Ba8 Ir4 Sn1 [P-1] by ML-r2SCAN meta-GGA -> plasma energy ħω_p 1.4 eV
C2 In1 La4 S1 [P-6m2] by ML-r2SCAN meta-GGA -> plasma energy ħω_p 2.3 eV
Al10 Au3 In5 Mn2 Zn4 [Pbam] by ML-r2SCAN meta-GGA -> plasma energy ħω_p 3.7 eV
YZr2Pt2 [I4/mmm] by ML-r2SCAN meta-GGA -> plasma energy ħω_p 4.0 eV
Bi2 Rh2 Sr1 [P4/nmm] by ML-r2SCAN meta-GGA -> plasma energy ħω_p 3.8 eV
Mo2 O12 Sc2 Y1 [Fmmm] by ML-r2SCAN+U -> plasma energy ħω_p 0.6 eV
Bi1 Pd4 Pt1 [C2/m] by ML-r2SCAN meta-GGA -> plasma energy ħω_p 4.4 eV
Ag1 Al12 Mg1 Sn16 [P1] by ML-r2SCAN meta-GGA -> plasma energy ħω_p 2.9 eV
Sr2Si2In3 [C2/m] by ML-r2SCAN meta-GGA -> plasma energy ħω_p 3.7 eV
Ti5Tl [R32] by ML-r2SCAN meta-GGA -> plasma energy ħω_p 1.9 eV
Ba2 Ga2 Mg1 Pd4 [P-6m2] by ML-r2SCAN meta-GGA -> plasma energy ħω_p 4.5 eV
Ir4 La8 Pt1 [C2/m] by ML-r2SCAN meta-GGA -> plasma energy ħω_p 2.4 eV
Cu10 Fe3 Ir9 Rh3 V3 [Pm] by ML-r2SCAN meta-GGA -> plasma energy ħω_p 2.7 eV
Ir1 Ni2 Zr4 [C2/m] by ML-r2SCAN meta-GGA -> plasma energy ħω_p 3.3 eV
Ga16Co9Cu3 [Pm-3m] by ML-r2SCAN meta-GGA -> plasma energy ħω_p 3.2 eV
Sr2Nb5O9 [P4/mmm] by ML-r2SCAN, from the Fermi surface -> direction-averaged plasma frequency 3.1 eV
Ag1 Au3 Zn6 [Immm] by ML-r2SCAN meta-GGA -> plasma energy ħω_p 7.1 eV
W5AuBi [I4/mmm] by ML-r2SCAN meta-GGA -> plasma energy ħω_p 3.9 eV
Cr1 Hf2 Zn1 [P4/mmm] by ML-r2SCAN meta-GGA -> plasma energy ħω_p 3.6 eV
Au4 Fe1 Ni1 [P4/mcc] by ML-r2SCAN meta-GGA -> plasma energy ħω_p 5.3 eV
Ti2GeBi2P [P-3m1] by ML-r2SCAN+rVV10 -> plasma energy ħω_p 3.9 eV
Eu1 Ge2 Li1 [Pnma] by ML-r2SCAN meta-GGA -> plasma energy ħω_p 1.9 eV
Pd7 Zr1 [Fm-3m] by ML-r2SCAN meta-GGA -> ħω_p (r²SCAN) 4.2 eV
Ca1 In1 Pt1 Rh1 [F-43m] by ML-r2SCAN meta-GGA -> plasma energy ħω_p 4.7 eV
Sb8Te3 [R-3m] by ML-r2SCAN+rVV10 -> plasma energy ħω_p 1.5 eV
Ba3 Fe4 [P4₁22] by ML-r2SCAN meta-GGA -> plasma energy ħω_p 1.5 eV
CrNiSi [Pnma] by ML-r2SCAN meta-GGA -> plasma energy ħω_p 1.6 eV
Ba3 O6 Sb1 [P2₁/c] by ML-r2SCAN meta-GGA -> plasma energy ħω_p 0.5 eV
Au4 Bi1 Cd3 Ru5 V3 [P-62m] by ML-r2SCAN meta-GGA -> plasma energy ħω_p 3.1 eV
YCu6O8Br [P4mm] by ML-r2SCAN meta-GGA -> ħω_p (r²SCAN) 1.1 eV
Al1 Cr4 Ga1 [F-43m] by ML-r2SCAN meta-GGA -> plasma energy ħω_p 2.5 eV
P1 V1 [Pnma] by ML-r2SCAN meta-GGA -> plasma energy ħω_p 1.9 eV